Neural-network predictions for materials that may not exist

Calculations on amorphous alumina covered by Fe<sub>3</sub>Mg, interfacial oxygen 4.5 nm⁻² with ML-DFT-r2SCAN (remark: a learned potential made the glass; this method failed a lab check) yield a metal gate effective work function of 3.88 eV.

Calculations on amorphous silica covered by BaZr with ML-DFT-r2SCAN (remark: a learned potential made the glass; this method failed a lab check) yield a metal gate effective work function of 2.80 eV.